Rough figures, taken from calculations and perturbed at random.

Based on approximate HSE, the binding energy (positive if they attract) (between neutral defects) for Li on Zn's site next to Si on Zn's site in wurtzite ZnO (P63mc) (remark: a level of Li_Zn(0) may be missing; Li_Zn probably holds its hole too weakly here) is estimated at about 3.27 eV.
With the approximate HSE06 with spin–orbit coupling functional, the electron barrier from the first layer into the second for the interface of GaAsSb (Sb fraction 0.8125) with AlSb, (001) orientation, at the in-plane lattice constant of InAs works out to 0.45 eV.
Approximate r²SCAN+rVV10 | RbDyS2(10-11) deposited on In4Se3(100) | work of separation | about 0.81 J/m²
We report the approximate r²SCAN segregation energy at the deepest site for Ni with Au in solid solution (400 K) as -1.12 eV.
Estimated binding energy (positive if they attract) (between neutral defects) for a Si atom occupying a Hf lattice site paired with a Ta atom occupying a Hf lattice site in monoclinic hafnia (approximate HSE): about 0.0 eV.
For the interface of In0.5625Al0.4375As0.5625P0.4375 with InAlP (In fraction 0.875), (001) orientation, at the in-plane lattice constant of InP, the approximate HSE06 with spin–orbit coupling electron barrier from the first layer into the second is about -0.27 eV.
For the binding energy (positive if they attract) (Fermi level at the valence band's top) of Al on Zn's site next to Al on Zn's site in ZnTe (F-43m), approximate HSE yields about -0.54 eV.
